ML estimates for materials that may not exist.

Within ML-r2SCAN, Au2IrAg (space group Cmmm) is found to have a ρ0 × λ of 11.3 ×10⁻¹⁶ Ω m².
Within ML-r2SCAN, potassium dinitramide (space group P21/c) is found to have a minimum phonon thermal conductivity of 0.700 W m⁻¹ K⁻¹.
Within ML-r2SCAN+rVV10, C6F13N3O2S (space group P-1) is found to have a predicted smallest direct gap of 3.85 eV.
Sc2GeI8 (space group C2/m) was studied in ML-r2SCAN+rVV10, where its effective mass of electrons along the crystallographic c axis equals 1.83 mₑ.
C3H4KN3O4 (space group C2/m) was studied in ML-r2SCAN+rVV10, where its vibrational Helmholtz free energy at 50 K equals 171.7 meV per atom.
Hf3CoIn2 (space group P4/mmm) was studied in ML-r2SCAN, where its density equals 11.6 g cm⁻³.
Mn3Cr6FePd2 (space group P4/nmm) was studied in ML-r2SCAN, where its ρλ along the most favorable axis equals 13.5 ×10⁻¹⁶ Ω m².
Ba11Te2P12(100) (space group Pnma) (from the bulk band edges) was studied in ML-HSE06, where its electron affinity (EA) equals 2.21 eV.